Machine-learning estimates, not calculations

yttrium oxide (Y<sub>2</sub>O<sub>3</sub>) (Ia-3), Hf<sub>i</sub> migration, bixbyite, doubly positive
functional: ML-estimated DFT-r2SCAN
migration barrier: 2.1 eV

tungsten disulfide (WS<sub>2</sub>) (P6<sub>3</sub>/mmc), As<sub>i</sub> migration, bulk 2H, net charge 0
functional: estimated DFT-r2SCAN
migration barrier: 0.78 eV

TiO2 (I41/amd), Mo migration by the interstitial mechanism, anatase, charge +2
functional: estimated DFT-HSE06
migration barrier: 1.58 eV

magnesium oxide (MgO) (Fm-3m), N<sub>i</sub> migration, rock-salt, triply positive
functional: ML-predicted DFT-r2SCAN
migration barrier: 1.28 eV

gallium oxide (Ga<sub>2</sub>O<sub>3</sub>) (C2/m), diffusion of the Se<sub>O</sub>-V<sub>O</sub> complex, β-phase, net charge 0
functional: ML-DFT-r2SCAN
migration barrier: 3.65 eV

gallium antimonide (GaSb) (F-43m), diffusion of the Sc<sub>Ga</sub>-V<sub>Ga</sub> complex, zinc-blende, singly negative
functional: ML-estimated DFT-r2SCAN
migration barrier: 1.75 eV

tin monoxide (SnO) (P4/nmm), Nb<sub>i</sub> migration, tetragonal, doubly positive
functional: ML-estimated DFT-r2SCAN
migration barrier: 1.07 eV

Al2O3 (C2/m), Te migration by the interstitial mechanism, θ-phase, charge 0
functional: ML-estimated DFT-HSE06
migration barrier: 0.36 eV

gallium phosphide (GaP) (F-43m), diffusion of the I<sub>P</sub>-V<sub>P</sub> complex, zinc-blende, singly positive
functional: ML-DFT-HSE06
migration barrier: 3.08 eV

disilicon dinitride oxide (Si<sub>2</sub>N<sub>2</sub>O) (Cmc2<sub>1</sub>), Ru<sub>i</sub> migration, orthorhombic, net charge 0
functional: ML-predicted DFT-r2SCAN
migration barrier: 0.7 eV

cadmium telluride (CdTe) (F-43m), Au<sub>i</sub> migration, zinc-blende, singly negative
functional: ML-DFT-r2SCAN
migration barrier: 0.74 eV

Y3Al5O12 (Ia-3d), Ca migration by the interstitial mechanism, garnet, charge +2
functional: ML-predicted DFT-r2SCAN
migration barrier: 0.89 eV

aluminum arsenide (AlAs) (F-43m), Ta<sub>i</sub> migration, zinc-blende, singly positive
functional: ML-DFT-r2SCAN
migration barrier: 1.72 eV

HfO2 (P21/c), S migration by the vacancy mechanism, monoclinic, on O's site, paired with a vacancy of O, charge -2
functional: ML-predicted DFT-r2SCAN
migration barrier: 3.37 eV

aluminum nitride (AlN) (P6<sub>3</sub>mc), diffusion of the Ba<sub>Al</sub>-V<sub>Al</sub> complex, wurtzite, net charge -4
functional: ML-estimated DFT-r2SCAN
migration barrier: 3.07 eV

zirconia (ZrO<sub>2</sub>) (P4<sub>2</sub>/nmc), Mn<sub>i</sub> migration, tetragonal, triply positive
functional: ML-predicted DFT-r2SCAN
migration barrier: 2.1 eV

Al (Fm-3m), Ba migration by the vacancy mechanism, fcc, on Al's site, paired with a vacancy of Al
functional: surrogate DFT-r2SCAN
migration barrier: 1.91 eV

germanium (Ge) (Fd-3m), W<sub>i</sub> migration, diamond-cubic, doubly positive
functional: ML-DFT-HSE06
migration barrier: 1.34 eV

ZnSe (F-43m), S migration by the vacancy mechanism, zinc-blende, on Se's site, paired with a vacancy of Se, charge 0
functional: ML-predicted DFT-r2SCAN
migration barrier: 2.25 eV

WSe2 (P63/mmc), Sn migration by the interstitial mechanism, bulk 2H, charge 0
functional: ML-DFT-HSE06
migration barrier: 1.34 eV

tantalum nitride (TaN) (P-6m2), diffusion of the I<sub>Ta</sub>-V<sub>Ta</sub> complex, WC-type
functional: ML-DFT-r2SCAN
migration barrier: 4.04 eV

carbon (C) (Fd-3m), O<sub>i</sub> migration, diamond-cubic, doubly positive
functional: ML-predicted DFT-HSE06
migration barrier: 4.16 eV

zinc sulfide (ZnS) (F-43m), diffusion of the W<sub>Zn</sub>-V<sub>Zn</sub> complex, zinc-blende, net charge 0
functional: surrogate DFT-r2SCAN
migration barrier: 1.85 eV

zirconium silicate (ZrSiO<sub>4</sub>) (I4<sub>1</sub>/amd), Ga<sub>i</sub> migration, zircon-type, singly positive
functional: estimated DFT-r2SCAN
migration barrier: 0.27 eV